Estimates, from a fitted model

For each compound: ML-estimated enthalpy of formation [eV/atom]; ML-estimated atomic volume [Å³]; ML-estimated compression modulus [GPa]; ML-estimated Debye θ [kelvins]; ML-estimated thermal conductivity k [W/(m K)]
Cs$_2$Se: -1.32, 44.1, 14, 114, 0.78
Ce2ZrN3: -1.89, 14.86, 150, 432, 16.5
Tc$_2$Se$_2$O$_{13}$: -1.00, 14.18, 25, 273, 3.25
Cs5HgPbCl9: -1.83, 36.0, 14, 115, 0.269
Er2Al: -0.38, 25.2, 62, 231, 6.5
LaNaO$_2$: -2.96, 15.98, 78, 380, 3.30
BaCaY2O5: -3.58, 15.30, 110, 434, 1.81
Gd5Pt3: -1.00, 24.4, 80, 165, 4.93
ReIr3O8: -1.04, 10.78, 270, 402, 16.7
Hg7.5As4Cl1.8H4.2: -0.03, 20.4, 30, 129, 0.76
CeC: -0.47, 18.91, 90, 286, 10.6
NdIr$_4$ (P4/mbm): -0.41, 17.47, 220, 225, 11.5
BaMnS3: -1.45, 23.2, 48, 262, 1.00
NdIr$_2$Fe$_6$Al$_2$B$_2$: -0.40, 12.86, 180, 387, 6.8
Cs$_2$LiNdCl$_6$: -2.49, 29.7, 22, 191, 0.63
RhAl$_3$: -0.67, 15.03, 140, 478, 9.3
Au$_{0.448}$Pt$_{2.4264}$Sn$_{0.856}$Sr$_{0.2696}$: -0.50, 17.42, 170, 218, 12.2
InGa4Sb5: -0.19, 29.6, 54, 251, 8.3
MgBi: -0.27, 29.1, 35, 159, 16.2
AsC: 0.36, 14.45, 61, 418, 70
NdSiSe$_4$: -1.26, 26.4, 43, 216, 1.05
Sr$_3$GeI$_2$: -1.41, 38.0, 25, 186, 0.91
RbBr$_2$: -1.35, 38.2, 11, 113, 0.62
SmBe$_3$BrO$_4$: -3.07, 12.58, 90, 475, 3.58
Cd$_{0.51}$Ga$_{0.49}$O: -1.71, 13.10, 140, 342, 8.6
Rb6Pd3Pb2Cl22: -1.35, 28.0, 15, 147, 0.64
K$_3$RhF$_6$: -2.61, 16.51, 36, 295, 1.34
RbFeBr4: -1.17, 33.9, 12, 121, 1.00
FeIn$_2$O$_4$: -1.79, 12.61, 160, 408, 7.4
Sc$_4$Sn$_3$: -0.77, 23.3, 73, 305, 2.19
Na2Ni3I8: -0.61, 31.3, 17, 125, 0.84
Cu$_2$FeSn: 0.02, 13.95, 120, 292, 31.1